However they are worded, all statements below give machine-learned estimates of the named method's results, not calculations or measurements. Some random noise has been added.

The estimated r²SCAN value of the segregation energy for an interstitial Pd atom sitting between the titanium diboride (AlB2 type) film and the silicon(111) surface (remark: an idealized interface) is -1.5 eV.
For Sn on the Si sublattice at the buried interface of RhSn-covered silicon(111) (remark: an idealized interface), estimated r²SCAN gives the solute segregation energy (energy with the dopant at its preferred interface site less that with it in the semiconductor) as -1.0 eV.
The estimated r²SCAN prediction for the segregation energy (dopant energy at the best interface site minus that inside the semiconductor) of an interface between calcium (fcc) and SiGe(001) containing As occupying one Si site (remark: an idealized interface) is about -0.7 eV.
With exchange and correlation described by estimated r²SCAN, the best-site segregation energy for gold (fcc) on silicon(111) with Pd at an interstitial site at the interface (remark: an idealized interface) is -1.3 eV.
When interstitial C at the boundary between silicon(111) and a film of lead (fcc) (remark: an idealized interface) is treated with estimated r²SCAN, the interfacial segregation energy (energy at the preferred interface site, taking the semiconductor interior as zero) is -0.9 eV.
At the estimated r²SCAN level, the interface segregation energy (lowest-energy interface site minus semiconductor bulk site) for the Zn_Si substitutional defect at an interface site in the a-In0.8Nb0.2O1.7/silicon(001) stack (remark: an idealized interface; a learned potential made the glass) is -1.16 eV.
Next is interstitial Mo located at the silicon(111)/ruthenium boundary (remark: an idealized interface), where estimated r²SCAN puts the bulk-to-interface segregation energy at -2.1 eV.
Density functional theory with estimated r²SCAN puts the solute segregation energy (energy with the dopant at its preferred interface site less that with it in the semiconductor) for a substitutional P atom at the interface that silicon(001) forms with Ta2Co (remark: an idealized interface) at about -0.8 eV.
Checked the estimated r²SCAN best-site segregation energy for Cu at an interstitial site sitting between the rhodium film and the silicon(111) surface (remark: an idealized interface) and got about -1.21 eV.
If you need the bulk-to-interface segregation energy for the Cu interstitial at the interface between vanadium disilicide (CrSi2 type) and germanium(111) (remark: an idealized interface), estimated r²SCAN gives -1.5 eV.
Property: interfacial segregation energy; system: the Au interstitial at the interface that silicon(110) forms with niobium digermanide (remark: an idealized interface); estimated r²SCAN value: -3.1 eV.
What does estimated r²SCAN give for the energy of segregation (dopant at the optimal interface site minus dopant in the semiconductor) of the Sc2Pt/silicon(001) heterointerface hosting Sb on a host lattice site (remark: an idealized interface)? -1.2 eV.
Entry for the Sc_i defect at the interface of a-Lu0.8Ti0.2O1.6 on silicon(001) (remark: an idealized interface; a learned potential made the glass): estimated r²SCAN solute segregation energy (energy with the dopant at its preferred interface site less that with it in the semiconductor) = -2.06 eV.
The estimated r²SCAN functional places the segregation energy per dopant atom for one Mn atom in an interstitial position placed at the Lu5Si3 (relaxed from COD 7222809)-on-germanium(001) interface (remark: an idealized interface) at about -2.9 eV.
Note that the estimated r²SCAN bulk-to-interface transfer energy (dopant energy at the best interface site minus that in the semiconductor) for an interstitial Ti atom in the interfacial region of TiNi3/silicon(111) (remark: an idealized interface) is -2.6 eV.
Estimated r²SCAN | interstitial Pd at the boundary between SiGe3(001) and a film of a-SiO2 (remark: an idealized interface; a learned potential made the glass) | segregation energy | -1.0 eV
What does estimated r²SCAN give for the interface segregation energy of In substituting for Si at the buried interface of platinum monogermanide-covered silicon(111) (remark: an idealized interface)? -1.6 eV.
At the estimated r²SCAN level, the segregation energy (negative when the best interface site is more stable than a site inside the semiconductor) for a single Mn interstitial at the plane of contact between LaGa2 and germanium(001) (remark: an idealized interface) is -2.0 eV.
